Surrogate-model predictions

I4/mmm TiGa3(101) on I-4 Ni3P(101) / ML-estimated r²SCAN+rVV10 / work per unit area to separate the interface into two free surfaces 3.4 J/m²
Pb(100) [Fm-3m]/Na2Se(110) [Fm-3m] junction / ML-estimated r²SCAN+rVV10 (remark: this method failed a lab check: work of separation) / work per unit area to separate the interface into two free surfaces 0.4 J/m²
Cmcm YGe(001) on Pm-3m YMg(110) / ML-estimated r²SCAN+rVV10 / work per unit area to separate the interface into two free surfaces 2 J/m²
TaRu(110) [P4/mmm]/Ta2N(0001) [P-31m] junction / ML-estimated r²SCAN+rVV10 / work per unit area to separate the interface into two free surfaces 5.7 J/m²
V3Sb(100) [Pm-3n]/AcH2(111) [Fm-3m] junction / ML-estimated r²SCAN+rVV10 / work per unit area to separate the interface into two free surfaces 1.8 J/m²
Ir2P(110) [Fm-3m]/KF(100) [Fm-3m] junction / ML-estimated r²SCAN+rVV10 (remark: this method failed a lab check: work of separation) / work per unit area to separate the interface into two free surfaces 0.4 J/m²
SrRuO3(010) [Pnma]/Ta2C(01-11) [P-3m1] junction / ML-estimated r²SCAN+rVV10 / work per unit area to separate the interface into two free surfaces 4.5 J/m²
TiGa3(112) [I4/mmm]/CaAg(010) [Cmcm] junction / ML-estimated r²SCAN+rVV10 / work per unit area to separate the interface into two free surfaces 1.6 J/m²
Li(111) [Im-3m]/ThGe(100) [Fm-3m] junction / ML-estimated r²SCAN+rVV10 / work per unit area to separate the interface into two free surfaces 1.4 J/m²
PtTe(0001) [R-3m]/CdSiAs2(110) [I-42d] junction / ML-estimated r²SCAN+rVV10 (remark: this method failed a lab check: work of separation) / work per unit area to separate the interface into two free surfaces 0.3 J/m²
Fd-3m SrPd2(111) on P21/c MoO2(10-1) / ML-estimated r²SCAN+rVV10 / work per unit area to separate the interface into two free surfaces 1.9 J/m²
Fm-3m Ag(100) on Pbcn Mo2C(111) / ML-estimated r²SCAN+rVV10 / work per unit area to separate the interface into two free surfaces 2.5 J/m²
K(110)/B-ended TaB2(0001) stack / ML-estimated r²SCAN+rVV10 (remark: this method has passed no lab check, and failed one on pairs that react) / reversible work per unit area to separate the interface into two free surfaces 1.4 J/m²
YGe(010) [Cmcm]/YNi2(111) [Fd-3m] junction / ML-estimated r²SCAN+rVV10 / work per unit area to separate the interface into two free surfaces 2.6 J/m²
Mo3Te4(11-20) [R-3]/Ca4P2O(001) [I4/mmm] junction / ML-estimated r²SCAN+rVV10 (remark: this method failed a lab check: work of separation) / work per unit area to separate the interface into two free surfaces 0.7 J/m²
BaCu4S3(011) [Cmcm]/Ga2AsP(100) [P-4m2] [zincblende (110)] junction / ML-estimated r²SCAN+rVV10 / work per unit area to separate the interface into two free surfaces 1.1 J/m²